These calculated values have been blurred a little, so none is exact

crystal; system; functional; result
CdTe; diffusion of interstitial Hf, q = +4; approximate HSE06; migration barrier in all three dimensions 2.22 eV
AlN; Ge–Si defect pair (Ge_Al–Si_Al); approximate HSE06; (+2/0) thermodynamic transition level below the conduction band edge 1.63 eV
monoclinic HfO2; Ba–S defect pair (Ba_Hf–S_O); approximate HSE06; (0/-2) thermodynamic transition level above the valence band edge 2.74 eV
alpha-Al2O3; La–Zr defect pair (La_Al–Zr_Al); approximate HSE06; complex binding energy (energy cost of separating the pair) for neutral pair from neutral constituents 0.31 eV